Machine-learning estimates for known or invented materials (not calculations):

We ran ML-r2SCAN+rVV10 on 1L WSSe (S side down)/Al(110) and found that its unrelaxed work of separation W_sep is 0.59 J/m2. We ran ML-DFT-r2SCAN on Cd3IrPt12 (P4/mmm, tetragonal) and found that its free-carrier plasma frequency is 4.10 eV. When Ti dissolved in Ni at 450 K is calculated with ML-DFT-r2SCAN, the grain boundary segregation free energy is -0.42 eV. When a Ga0.375Al0.625As/In0.3125Al0.5Ga0.1875P heterostructure on a (001) In0.25Al0.75P substrate is calculated with ML-HSE06 with spin–orbit coupling (remark: this method failed a lab check), the CBO (In0.3125Al0.5Ga0.1875P relative to Al0.625Ga0.375As) is -0.13 eV. We ran ML-DFT-r2SCAN on VMgSiO4 (Imma, orthorhombic) and found that its estimated VBM–CBM gap is 1.97 eV. We ran ML-r2SCAN with HSE06 band edges on a TiIr/AlN(0001) Schottky contact (remark: this method failed a lab check) and found that its n-type Schottky barrier height is 2.88 eV. When amorphous Nb98Al2 oxynitride with 39% N is calculated with ML-r2SCAN+rVV10 (remark: a learned potential made the glass), the formation energy per atom is -2.16 eV per atom. When a neutral missing niobium atom in NbB (niobium monoboride) (Cmcm, orthorhombic) (Nb-rich conditions) is calculated with ML-DFT-r2SCAN, the defect formation enthalpy ΔHf is 4.89 eV. We ran ML-DFT-r2SCAN on Cu3PTe2S2 (C2, monoclinic) (temperature: 300 K) and found that its lattice thermal conductivity without isotope scattering is 2.54 W/(m·K). We ran ML-PBEsol with spin–orbit coupling on SnCuHfAs (P4/nmm, tetragonal) and found that its ρ(300 K) is 23.0 micro-ohm cm. We ran ML-DFT-r2SCAN on Zn3Au2Hf (P63/mmc, hexagonal) and found that its estimated VBM–CBM gap is 0.00 eV. When ThSe(100) on top of Ca3GeO(121) is calculated with ML-r2SCAN+rVV10 (remark: this method failed a lab check), the work of separation is 0.78 J/m2.